These calculated values have been blurred a little, so none is exact

We ran approximate HSE06 on the Cu_Zn-S_O pair in wurtzite ZnO (remark: Cu_Zn–S_O can rearrange into a lower defect; at or just beyond a band edge in HSE06) and found that its transition level above valence band (0/-1) is 2.51 eV. We ran approximate HSE06 on As on Ga's site next to Te on As's site in cubic GaAs (remark: at or just beyond a band edge in HSE06) and found that its position of the +2/+1 level above the VBM is 0.25 eV. When a complex of C in place of one O atom and a C atom occupying an O site in polar orthorhombic HfO2 is calculated with approximate HSE06 (remark: a level of C_O–C_O may be missing), the transition level above valence band (-1/-2) is 3.98 eV. We ran approximate HSE06 on a nearest-neighbor pair of an O atom at an interstitial site and W replacing a Hf atom in HfZrO4 (space group Pc) (an ordered alloy) (remark: W_Hf–O_i(-5) may not be converged; some electrons of W_Hf–O_i(-5) may be the host's own) and found that its energy of the -2/-5 transition above the valence band top is 5.01 eV. We ran approximate HSE06 on an interstitial Li atom as a nearest neighbour of the Zn-on-Ga substitution in beta-Ga2O3 (space group C2/m) and found that its E(+1/0) − E_VBM is 0.92 eV. We ran approximate HSE06 on the V_O-V_Sn complex in rutile SnO2 (remark: v_O–v_Sn(+2) can rearrange into a lower defect; the host may rearrange around v_O–v_Sn(+2); a lower state of v_O–v_Sn(+2) may be missing; the host may rearrange around v_O–v_Sn(+1); v_O–v_Sn can rearrange into a lower defect) and found that its position of the +2/+1 level above the VBM is 1.14 eV. When the Mg_B substitutional defect directly beside C at a site normally held by N in bulk hexagonal BN is calculated with approximate HSE06, the +1/0 level relative to the VBM is 0.66 eV. When the H interstitial paired with O substituting for F at nearest-neighbour distance in fluorite CaF2 is calculated with approximate HSE06, the transition level above valence band (0/-2) is 7.26 eV. When Ga on In's site in c-In2O3 is calculated with approximate HSE06, the ε(+1/0) referenced to the valence band edge is 0.01 eV. When one Be atom in place of a host Ga atom as a nearest neighbour of Mn at a site normally held by Ga in wurtzite GaN is calculated with approximate HSE06, the ε(+1/0) above the valence band maximum is 1.51 eV. When a complex of Au substituting for Si and S at a Si site in silicon is calculated with approximate HSE06 (remark: at or just beyond a band edge in HSE06), the location of ε(+2/+1) above the valence band edge is -0.22 eV. We ran approximate HSE06 on Hf at a site normally held by Al and C on the N sublattice side by side in 2H-AlN and found that its transition level above valence band (0/-1) is 5.83 eV. When Zr replacing a Sc atom beside N on the O site in cubic Sc2O3 is calculated with approximate HSE06, the +1/0 thermodynamic level (from VBM) is 1.55 eV. We ran approximate HSE06 on N on the O sublattice adjacent to C on the N sublattice in sinoite (Si2N2O) and found that its ε(-1/-2) above the valence band maximum is 2.95 eV. We ran approximate HSE06 on N on Se's site next to Ta on W's site in 2H-WSe2 (space group P63/mmc) and found that its 0/-1 charge-state transition energy above the VBM is 0.47 eV. When the N_O-Sn_Si complex in alpha-quartz SiO2 (space group P3221) is calculated with approximate HSE06 (remark: the host may rearrange around N_O–Sn_Si(+3); N_O–Sn_Si(+3) may not be converged; the host may rearrange around N_O–Sn_Si(+2)), the ε(+3/+2) referenced to the valence band edge is 0.14 eV. We ran approximate HSE06 on interstitial F with C occupying one O site as its nearest neighbour in monoclinic ZrO2 (remark: C_O–F_i(+3) can rearrange into a lower defect; C_O–F_i(+2) can rearrange into a lower defect; C_O–F_i can rearrange into a lower defect) and found that its ε(+3/+2) − E_V is 2.95 eV. We ran approximate HSE06 on substitutional F on the O site immediately neighbouring a single B atom replacing Mg in rock-salt MgO (remark: B_Mg–F_O can rearrange into a lower defect) and found that its +2/+1 level, VBM-referenced is 5.8 eV. When substitutional C on the As site directly beside a single As atom replacing B in cubic BAs (space group F-43m) is calculated with approximate HSE06 (remark: As_B–C_As(+1) can rearrange into a lower defect; As_B–C_As(0) can rearrange into a lower defect; As_B–C_As can rearrange into a lower defect), the (+1/0) level measured from the valence band maximum is 1.17 eV. We ran approximate HSE06 on a H atom at an interstitial site beside C on the Si site in SiGe, ordered as zinc blende (the real alloy is random) (remark: C_Si–H_i(+1) can rearrange into a lower defect; C_Si–H_i can rearrange into a lower defect) and found that its +1/0 level relative to the VBM is -0.08 eV. We ran approximate HSE06 on a Ge atom occupying a C site paired with substitutional N on the C sublattice in cubic diamond (C) and found that its 0/-1 thermodynamic level (from VBM) is 4.53 eV. We ran approximate HSE06 on the nearest-neighbour pair of the F-on-O substitution and Ti on the Hf sublattice in hafnon, HfSiO4 and found that its transition level above valence band (+1/0) is 3.41 eV. We ran approximate HSE06 on the 1NN complex of the Be_Al substitutional defect with C substituting for As in zinc-blende AlAs (remark: Be_Al–C_As(0) may not be converged) and found that its transition level above valence band (0/-1) is 0.4 eV. We ran approximate HSE06 on a nearest-neighbor pair of Mg in place of one Al atom and a C_Al substitution in α-Al2O3 and found that its thermodynamic charge transition level (0/-1) from the valence band is 5.53 eV. We ran approximate HSE06 on an O atom at an interstitial site beside interstitial H in 4H-SiC (space group P63mc) and found that its transition level above valence band (+1/-1) is 2.39 eV. We ran approximate HSE06 on a vacant oxygen site next to a vacancy on the titanium site in tetragonal SrTiO3 (space group I4/mcm) (remark: sensitive to the host's soft mode; the perfect host can distort, which the reference lacks; the host may rearrange around v_O–v_Ti(+2); a lower state of v_O–v_Ti(+2) may be missing; the host may rearrange around v_O–v_Ti(+1)) and found that its E(+2/+1) − E_VBM is 1.07 eV. We ran approximate HSE06 on the Si vacancy in zircon-type ZrSiO4 (remark: v_Si(0) can rearrange into a lower defect; the host may rearrange around v_Si(0); the host may rearrange around v_Si(-1); v_Si can rearrange into a lower defect) and found that its ε(0/-1) above the valence band maximum is 2.74 eV. We ran approximate HSE06 on the Na_Cd-V_Cd pair in cubic CdTe and found that its -1/-3 thermodynamic level (from VBM) is 0.58 eV. We ran approximate HSE06 on the 1NN complex of one Ti atom in place of a host Mo atom with O substituting for S in 2H-MoS2 (space group P63/mmc) and found that its thermodynamic -1/-2 level above the valence band is 0.44 eV. We ran approximate HSE06 on a nearest-neighbor pair of a zinc vacancy and a V_Te vacancy in cubic ZnTe and found that its transition level for 0/-2 relative to the VBM is 1.84 eV. When a Ge atom occupying an Y site in cubic Y2O3 is calculated with approximate HSE06, the position of the +1/-1 level above the VBM is 3.41 eV. When La vacancy in hexagonal La2O3 is calculated with approximate HSE06 (remark: the host may rearrange around v_La(-1)), the -1/-3 level relative to the VBM is 1.95 eV.